A fitted model's guesses for possibly hypothetical materials

Sc5Pd4Ga (P4/mmm), neutral V_{Sc} center, under scandium-rich conditions | ML-r²SCAN | ΔEf 1.87 eV
Zr2SnC (zirconium tin carbide) (P6_3/mmc) | ML-r²SCAN | resistivity ρ at 300 K 16.6 μΩ cm
P4/mmm MnPd(101) on Pm-3m BaSnO3(110) | ML-r2SCAN+rVV10 with HSE06 band edges (remark: this method failed a lab check) | n-type SBH -0.38 eV
amorphous 62.6La2O3–27.6HfO2–9.8TiO2 (mol%) | ML-r²SCAN (remark: a learned potential made the glass) | static dielectric constant 25.3
CdAg11V12F72 (C2/m) | ML-HSE06 | predicted Eg 0.03 eV
amorphous 66SiO2–30.9ZrO2–3.1B2O3 (mol%) | ML-r2SCAN+rVV10 (remark: a learned potential made the glass) | formation energy -3.12 eV per atom
ZrCoNb2 (R3) | ML-r2SCAN+rVV10 | compression modulus 157 GPa
Ni3Zn2 (R-3m) | ML-r²SCAN | compression modulus 171 GPa
YTh2Ta2Ni4 (Fd-3m) | ML-r²SCAN | Drude plasma frequency 2.67 eV
amorphous Si60Al20Sr20 oxide | ML-HSE06 (remark: a learned potential made the glass) | predicted Eg (with band tails) 5.53 eV
TaPd2Cu (Pmmn), neutral Pd vacancy, Pd-rich | ML-r²SCAN | ΔEf 2.26 eV
CuAu(101) bonded to MgO(110) | ML-r2SCAN+rVV10 with HSE06 band edges | n-type SBH 3.45 eV
Bi(0001) bonded to TiO2-ended SrTiO3(001) | ML-r2SCAN+rVV10 with HSE06 band edges | n-type SBH 0.77 eV
Y8Ni6Ge2As7 (P3m1), (11-20)-oriented surface | ML-RPBE | ΔE_H (RPBE) -0.71 eV
Fd-3m ZnGa2O4(100) on Fdd2 Sr3P4(110) | ML-r2SCAN+rVV10 (remark: this method failed a lab check) | work of separation per unit area 1.74 J/m2
SbI4F (I-4) | ML-r2SCAN+rVV10 | me* 0.56 m0
Cr2CoOF7 (C2) | ML-r2SCAN+U | hole eff. mass 15.7 m0
Mn2FeAl8 (Cmcm) | ML-r²SCAN | E_f -0.20 eV per atom
Al0.75Ga0.25N/In0.125Al0.5625Ga0.3125N on Al0.375Ga0.625N(10−10) | ML-HSE06 + SOC (remark: this method failed a lab check) | CBM of the second layer relative to the first layer -0.64 eV
InMoTe2Br (Pca2_1) | ML-r2SCAN+rVV10 | E_f -0.46 eV per atom
Ga2V2O7 (P-1) | ML-r2SCAN+U and HSE06 | optical dielectric constant 4.76
Ti7GeO16 (Pc) | ML-r²SCAN | shear modulus 92 GPa
Na2ZnNiF12 (P-1) | ML-r²SCAN | me* 7.9 m0
KZn4(PO4)3 (Pccn) | ML-r²SCAN | me* 0.50 m0
InAlF6 (R-3), (11-20)-oriented surface | ML-r²SCAN | surface energy γ 0.97 J/m2
amorphous 94.7TiO2–5.3K2O (mol%) | ML-r2SCAN+rVV10 (remark: a learned potential made the glass) | Young's modulus 106 GPa
amorphous Si60K15B14Zn11 oxide | ML-r2SCAN+rVV10 (remark: a learned potential made the glass) | formation energy -2.73 eV per atom
Zn5Sb2Te2 (Immm) | ML-r²SCAN | E_f -0.15 eV per atom
KInTaN3 (P6_3mc) | ML-r²SCAN | predicted Eg 1.85 eV
Rh(111) on SnO2(100) (rutile structure) | ML-r2SCAN+rVV10 with HSE06 band edges | n-type SBH 0.20 eV
SrAl2Se4 (Fddd), Si_{Al} center | ML-HSE06 (remark: further charges may be stable) | ε(0/+1) − Ev 2.80 eV
CsNaZn2Pt6S9 (P-1) | ML-r2SCAN+rVV10 | hole eff. mass 1.82 m0